Rough figures, taken from calculations and perturbed at random.

The approximate r²SCAN+rVV10 with HSE06 band edges functional places the band offset CBM(Bi₂Te₂S) − CBM(WSe₂) for Bi₂Te₂S/WSe₂ bilayer at -1.3 eV.
The approximate r²SCAN+rVV10 with HSE06 band edges prediction for the band offset CBM(WSeTe) − CBM(PtSe₂) of WSeTe/PtSe₂ bilayer is about 1.26 eV.
According to approximate r²SCAN+rVV10 with HSE06 band edges, the band offset CBM(WTe₂) − CBM(PtTeSe) for WTe2 on PtTeSe equals 0.6 eV.
Density functional theory with approximate r²SCAN+rVV10 with HSE06 band edges puts the band offset CBM(SnS) − CBM(MoS₂) for SnS/MoS₂ bilayer at about 1.1 eV.
For HfSe₃/BiITe bilayer, approximate r²SCAN+rVV10 with HSE06 band edges gives the band offset CBM(HfSe₃) − CBM(BiITe) as about 0.46 eV.
Next is BiTeCl on SnS2, where approximate r²SCAN+rVV10 with HSE06 band edges puts the band offset CBM(BiTeCl) − CBM(SnS₂) at about -0.2 eV.
For MoₓW₁₋ₓSe₂ (x = 0.25)/HfSe₂ bilayer, the band offset CBM(Mo₀.₂₅W₀.₇₅Se₂) − CBM(HfSe₂) at the approximate r²SCAN+rVV10 with HSE06 band edges level of theory is about 1.92 eV.
Modelling WTe₂/TiNBr bilayer (remark: unreliable, as it has next to no gap) with approximate r²SCAN+rVV10 with HSE06 band edges, one finds that the band offset CBM(WTe₂) − CBM(TiNBr) is about 0.4 eV.
Result for WS₂/HgI₂ bilayer, approximate r²SCAN+rVV10 with HSE06 band edges level, band offset CBM(WS₂) − CBM(HgI₂): about 0.09 eV.
The entry for HfSSe/MoₓW₁₋ₓSe₂ (x = 0.5) bilayer records the approximate r²SCAN+rVV10 with HSE06 band edges band offset CBM(HfSSe) − CBM(Mo₀.₅W₀.₅Se₂) as about -0.96 eV.
